formula & symmetry & case & theory & remark & result \\
\hline
GaP0.1875As0.8125/Ga0.75Al0.25As heterostructure grown on GaAs(001) & - & - & ML-HSE06 + SOC & this method failed a lab check & conduction band discontinuity ΔEc (positive if higher in Al0.25Ga0.75As) 0.07 eV \\
amorphous SiGeON (34.9 at.% Si, 5.7 at.% Ge, 16 at.% O and 43.4 at.% N) & - & - & ML-DFT (r2SCAN) & a learned potential made the glass & dielectric constant κ (static) 7.8 \\
YPS & Pnma & neutral sulfur monovacancy (V_S), S-rich & ML-DFT (r2SCAN) & - & E_f 3.79 eV \\
GaInBaSe4 & I-4 & - & ML-r2SCAN+rVV10 & - & predicted band gap 2.29 eV \\